Throughout this document, values are a machine-learned model's estimates of what the named functional would produce, not calculations or measurements. Some random noise has been added.

The short answer is that the estimated HSE06 binding energy (neutral defects, isolated defects minus complex) for Y_Si-Ta_i in sinoite (Si2N2O) is 5.7 eV.
We report the estimated HSE06 binding energy E<sub>b</sub> (neutral pair from neutral constituents, > 0 is attractive) for the Ti–Nb complex (Ti<sub>Cu</sub>–Nb<sub>i</sub>) in copper(I) oxide (No. 224) as 0.8 eV.
[estimated HSE06] The E_bind (positive = bound) for neutral defects for the Ti_{In}-Cu_{In} complex in bixbyite In2O3 is 1.9 eV.
Checked the estimated HSE06 binding energy (positive if they attract) (between neutral defects) for Ti on Zn's site next to interstitial Au in wurtzite ZnO (P63mc) and got 1.2 eV.
The estimated HSE06 value of the complex binding energy (> 0 is attractive) for neutral pair from neutral constituents for antimony substituting for oxygen adjacent to a platinum interstitial defect (Sb_O–Ptᵢ) in hexagonal La₂O₃ (P3̄m1) is 3.8 eV.
Checked the estimated HSE06 binding energy (positive if they attract) (between neutral defects) for H at an interstitial site paired with substitutional Sb on the Al site (H_i–Sb_Al) in zinc-blende aluminum arsenide (F-43m) and got 0.7 eV.
The estimated HSE06 data give the binding energy (positive if they attract) (between neutral defects) for the (Bᵢ–Hᵢ) defect complex in GaAs as about 2.7 eV.
Modelling the Hf_i–Au_Ga pair in alpha-GaN with estimated HSE06, one finds that the pair binding energy (neutral pair from neutral constituents, energy cost of separating the pair) is about 5.49 eV.
Evaluating the pairing energy for neutral pair from neutral constituents (positive = bound) for an iron dopant on an indium site neighboring a molybdenum dopant on an indium site in bixbyite In2O3 with estimated HSE06 gives 0.5 eV.
In the case of the C–Cd complex (C_i–Cd_Hf) in monoclinic ordered Hf0.5Zr0.5O2 (Pc, #7, an ordered alloy), the Eb (neutral defects, isolated defects minus complex) from estimated HSE06 is 3.3 eV.
